{"compound": "C6H11I3N2", "space_group": "Pmn21", "method": "ML-r2SCAN+rVV10", "estimated energy gap [eV]": 2.02}
{"compound": "HgScF5 (mercury scandium fluoride)", "space_group": "#71", "method": "ML-r2SCAN meta-GGA", "estimated energy gap [eV]": 3.64}
{"compound": "LaRh3Pt2", "space_group": "P6/mmm", "system": "La migration by the vacancy mechanism, path: the easiest", "method": "ML-r2SCAN on a learned potential's paths", "Em [eV]": 2.69}
{"compound": "TaMoN on AlN(0001)", "method": "ML-r2SCAN meta-GGA", "interfacial energy [J/m²]": 0.63}
{"compound": "Nb", "space_group": "P63/mmc", "system": "dilute Pt solute", "method": "ML-r2SCAN meta-GGA", "solution enthalpy referenced to the pure solute element [eV]": -1.72}
{"compound": "Er3CuSnS7 (erbium copper tin sulfide)", "space_group": "#173", "system": "point defect Al_Sn", "method": "ML-r2SCAN with HSE06 band edges", "remark": "further charges may be stable; 4f levels left out", "(-/0) level relative to the valence band maximum [eV]": 0.35}
{"compound": "AlBCaO4", "space_group": "#37", "method": "ML-GW (G0W0@r2SCAN)", "estimated energy gap [eV]": 8.06}
{"compound": "β-Al0.25Ga1.75O3/β-Ga2O3 on β-In0.25Ga1.75O3(010)", "method": "an ML model of a dielectric-dependent hybrid + SOC", "remark": "this method failed a lab check", "conduction-band offset (β-Ga2O3 minus β-Al0.25Ga1.75O3) [eV]": -0.22}
{"compound": "intermetallic RhOsLi4", "space_group": "#187", "method": "ML-r2SCAN meta-GGA", "modulus of rigidity [GPa]": 36.3}
{"compound": "intermetallic Sc2CoZn16", "space_group": "#160", "method": "ML-DFT (PBEsol)", "bulk modulus B0 [GPa]": 105}
{"compound": "intermetallic SrCu2In", "space_group": "#166", "method": "ML-DFT (PBEsol)", "bulk modulus B0 [GPa]": 51.6}
{"compound": "CaYFeO4 (calcium yttrium iron oxide)", "space_group": "#129", "method": "ML-r2SCAN+U", "remark": "without LO-TO splitting", "top zone-centre optical mode [cm^-1]": 732}
{"compound": "Sr7ZnTa32O88 (strontium zinc tantalum oxide)", "space_group": "#149", "method": "ML-r2SCAN meta-GGA", "ΔHf [eV/atom]": -3.17}
{"compound": "intermetallic ScBe2", "space_group": "#191", "system": "(10-12) slab", "method": "ML-r2SCAN meta-GGA", "surface energy σ [J/m²]": 1.72}
{"compound": "BePt on amorphous HfSiO4 with 4.5 O/nm² between them", "method": "ML-r2SCAN meta-GGA", "remark": "a learned potential made the glass", "unrelaxed work of adhesion [J/m²]": 2.57}
{"compound": "Ba0.5Pb0.5Hf0.75Ti0.25O3/LaScO3 on BaTiO3(001)", "method": "an ML model of a dielectric-dependent hybrid + SOC", "remark": "this method failed a lab check", "conduction-band offset (LaScO3 minus Ba0.5Pb0.5Hf0.75Ti0.25O3) [eV]": 1.94}